At the ML-r²SCAN level, tetragonal In4ZnPd (space group P4/mmm, tetragonal) shows an estimated energy band gap of 0.00 eV. At the ML-PBEsol level, orthorhombic GaRu8As2 (space group Immm, orthorhombic) shows an estimated energy band gap of 0.00 eV. At the ML-r2SCAN+rVV10 level, La2GeBi3 (space group Pmm2) shows an estimated energy band gap of 0.00 eV. At the ML-r²SCAN level, tetragonal Ba8P (space group I4/mmm, tetragonal) shows an estimated energy band gap of 0.00 eV.